{"formula": "In0.125Al0.875As/GaAs0.5625P0.4375, strained to GaAs (001)", "xc": "ML-HSE06 with spin–orbit coupling", "remark": "this method failed a lab check", "ΔEv (first layer relative to the second layer) [eV]": -0.31}
{"formula": "In0.6875Ga0.3125As0.6875P0.3125/In0.75Al0.25P, strained to InP (001)", "xc": "ML-HSE06 with spin–orbit coupling", "remark": "this method failed a lab check", "ΔEv (first layer relative to the second layer) [eV]": 0.38}
{"formula": "Zn0.4375Cd0.5625Se/InP, strained to InP (001)", "xc": "ML-HSE06 with spin–orbit coupling", "remark": "this method failed a lab check", "ΔEv (first layer relative to the second layer) [eV]": -0.35}
{"formula": "CdS0.25Se0.4375Te0.3125/InAs0.6875P0.3125, strained to In0.9375Al0.0625As (001)", "xc": "ML-HSE06 with spin–orbit coupling", "remark": "this method failed a lab check", "ΔEv (first layer relative to the second layer) [eV]": -0.31}